A fitted model's guesses for possibly hypothetical materials

Q: What does ML-r2SCAN+rVV10 give for monoclinic Ge₄InN₇Rb₂ (space group Cm)?
A: The estimated band gap Eg is 1.9 eV.

Q: What does an ML model of the study of adsorption in HSE06+D4 (starting from r2SCAN's structures) give for the (110) surface of Ni5SeF8 (space group Immm)?
A: The ΔE_ads(CO) at the HSE06-D4 level is -0.8 eV.

Q: What does ML-r2SCAN meta-GGA give for amorphous Y-Zr-O-N (cation ratio Y:Zr = 90:10, N/(N+O) = 0.28) (remark: a learned potential made the glass)?
A: The total dielectric constant (electronic + ionic) is 21.

Q: What does ML-r2SCAN+rVV10 give for amorphous Ta₀.₅₂Si₀.₄₈Ox (remark: a learned potential made the glass)?
A: The mass per unit volume is 5.0 g/cm³.

Q: What does ML-r2SCAN meta-GGA give for AlSb(001) with a VZn₃ overlayer?
A: The interfacial energy per unit area (γ_int) is 0.9 J/m².

Q: What does ML-HSE06 hybrid DFT give for cubic Se₈SiW₄ (space group F4̄3m)?
A: The estimated band gap Eg is 0.9 eV.

Task: estimate the ML-r2SCAN+U result for rhombohedral Ba₂CoLa₂O₁₂Te₂ (space group R3̄).
Answer: bulk modulus B0 114 GPa

Q: What does ML-r2SCAN meta-GGA give for trigonal Li₁₄Mn₂N₆O₃ (space group P3̄)?
A: The static dielectric constant κ is 12.

Task: estimate the ML-r2SCANh result for monoclinic K₄LiO₁₅Ta₅ (space group Pm).
Answer: ion-clamped dielectric constant 4.3

Task: estimate the ML-HSE06 hybrid DFT result for the P_Si defect in cubic N₄Si₃ (space group Fd3̄m) (remark: further charges may be stable).
Answer: charge-state transition level (+1/0) referenced to the VBM 4.5 eV

Task: estimate the ML-r2SCAN+rVV10 with HSE06 band edges result for the F_Te defect in orthorhombic ordered CdTe₀.₇₅S₀.₂₅ (space group Pmm2) (growth conditions most conducive to defect formation) (remark: further charges may be stable).
Answer: formation energy with the Fermi level at midgap 1.1 eV

Task: estimate the ML-r2SCAN meta-GGA result for the (110) facet of cubic C₃₁Ti₃₂ (space group Pm3̄m).
Answer: energy of chlorine adsorption with the regularized-restored SCAN (r²SCAN) functional -2.5 eV

Task: estimate the ML-r2SCAN meta-GGA result for the (100) facet of orthorhombic Ga₃Si₂Y₃ (space group Cmcm).
Answer: E_vac − EF 3.9 eV

Task: estimate the ML-HSE06+SOC result for the interface of Al₀.₈₁₂₅Ga₀.₁₈₇₅As₀.₀₆₂₅Sb₀.₉₃₇₅ with AlAs₀.₁₂₅Sb₀.₈₇₅, coherently strained to (110)-oriented GaSb (remark: this method failed a lab check).
Answer: ΔEc (AlAs₀.₁₂₅Sb₀.₈₇₅ relative to Al₀.₈₁₂₅Ga₀.₁₈₇₅As₀.₀₆₂₅Sb₀.₉₃₇₅) 0.0 eV

Q: What does ML-HSE06 hybrid DFT give for Ca2MgIrO6 (space group P21/c)?
A: The static dielectric constant κ is 17.

Task: estimate the ML-r2SCAN+rVV10 result for C12H10BrN3O2Se (space group P-1).
Answer: electron effective mass 6 mₑ